Learned estimates of DFT results (not calculations):

compound & space group & theory & static permittivity \\
\hline
ZrTiSi4O12 & P-1 & ML-r²SCAN & 8.1 \\
Tl4Ti3O12 & P-1 & ML-r2SCAN0 & 40.4 \\
AlInAg2TeSe3 & Pmn21 & ML-r²SCAN & 10.3 \\
GdYBr6 & C2 & ML-r2SCAN and r2SCAN+rVV10 & 6.23 \\
SrAl$_4$Sb$_4$S & R3m, rhombohedral & ML-r2SCAN and r2SCAN+rVV10 & 11.6 \\
SrCa$_8$Sn$_4$Pb$_3$Se$_{16}$ & P$\bar{1}$, triclinic & ML-r2SCAN and r2SCAN+rVV10 & 46.9 \\
AlSbO3 & R-3 & ML-r2SCAN and r2SCAN+rVV10 & 7.3 \\
titanium zirconium tungsten oxide (Ti$_2$ZrWO$_8$) & F$\bar{4}$3m, cubic & ML-r2SCAN+U and HSE06 & 59.0 \\